A fitted model's guesses:

Crystal	Symmetry	Functional	Predicted bandgap energy [eV]
nickel sulfate	P2$_1$/c	ML-DFT-r2SCAN	2.7
Hf2Co2BW4	R-3m	ML-DFT-r2SCAN	0.0